Surrogate-model predictions

compound & system & method & fixed-charge binding energy (q = +2) [eV] \\
\hline
quartz-type GeO2 & complex of magnesium substituting for germanium and sulfur in place of one oxygen atom & estimated HSE06 & 4.54 \\